Estimates for ideal, clean interfaces

According to ML-estimated r2SCAN+rVV10, Al (111)/Mo-terminated MoB$_{2}$ (0001) (remark: this method has passed no lab check, and failed one on pairs that react) has an interface separation energy of 4.1 J/m2.